| crystal | space group | system | method | remark | result |
|---|---|---|---|---|---|
| BaFeMnS4 | Pmn21 | - | ML-r2SCAN | - | clamped-ion permittivity ε_∞ computed with the r2SCAN functional 7.86 |
| monoclinic ZrTe3(001) on a tetragonal AlGaAs2(100) [zincblende (110)] substrate, fit 2 | - | - | ML-r2SCAN+rVV10 with HSE06 band edges | this method failed a lab check | Φ_Bn 1.44 eV |
| LiTaO3(10−10) (lithium niobate structure)/Ir(111) interface | - | - | ML-r2SCAN+rVV10 with HSE06 band edges | - | Φ_Bn 1.98 eV |
| sulvanite-type Cu3TaTe4(100)/hexagonal TlInS2(0001) stack | - | - | ML-r2SCAN+rVV10 with HSE06 band edges | - | valence-band edge of Cu3TaTe4 above that of TlInS2 -0.38 eV |
| KNb0.75Sb0.25O3/SrZrO3 interface on Ba0.5Pb0.5TiO3(001) | - | - | an ML model of a dielectric-dependent hybrid + SOC | this method failed a lab check | conduction-band edge of SrZrO3 above that of KNb0.75Sb0.25O3 2.57 eV |
| ordered Sn0.125Ge0.5Si0.375 | I-42m | missing tin atom (v_Sn), in the growth environment that most promotes this defect | ML-r2SCAN with HSE06 band edges | further charges may be stable | formation energy for E_F in the middle of the band gap 2.93 eV |
| a-Cu0.72Si0.13N0.09H0.06 (density 2.647 g/cm³) | - | - | ML-r2SCAN+rVV10 | a learned potential made the glass | Young's modulus of elasticity 150 GPa |
| MnPSc(001) slab | P4/nmm | - | ML-r2SCAN+rVV10 | - | surface formation energy 1.40 J/m2 |